A fitted model's guesses for known or invented materials (not calculations):

At the ML-r2SCAN+rVV10 level, P42/mnm GeO2(110) on P42/mnm MgH2(110), fit 2 (remark: this method failed a lab check) shows a work of separation of 1.83 J/m².
According to ML-r2SCAN+rVV10, Ti(10-10) (P6_3/mmc) deposited on WN(10-10) (P-6m2) (remark: this method failed a lab check) has a work of separation of 5.00 J/m².
At the ML-r2SCAN+rVV10 level, Fm-3m LiF(100) on I-42d MgGeAs2(101) (remark: this method failed a lab check) shows a work of separation of 0.33 J/m².
At the ML-r2SCAN+rVV10 level, La2Hf2O7(110) (Fd-3m) deposited on TlInSe2(110) (I4/mcm) (remark: this method failed a lab check) shows a work of separation of 0.40 J/m².
At the ML-r2SCAN+rVV10 level, Pnma SrY2O4(001) on P4/ncc Sr3SiO5(101) (remark: this method failed a lab check) shows a work of separation of 1.53 J/m².
According to ML-r2SCAN+rVV10, GdNbO4(010) (C2/c) deposited on Sc2O3(100) (Ia-3) (remark: this method failed a lab check) has a work of separation of 1.46 J/m².
At the ML-r2SCAN+rVV10 level, Al2O3(100) (C2/m) deposited on ZrOS(100) (P2_13), fit 2 (remark: this method failed a lab check) shows a work of separation of 1.36 J/m².
According to ML-r2SCAN+rVV10, P2/c MgWO4(010) on P21/c BaO2H2(10-1) (remark: this method failed a lab check) has a work of separation of 0.89 J/m².